ML estimates for real and hypothetical materials (not simulated directly).

At the ML-r2SCAN level, ThGaGe2B2 in Pm shows a width of hyperbolic range of 0.001 eV.
According to ML-r2SCAN, Sr2MgP2 in Cmc21 has a universal anisotropy index of 0.34.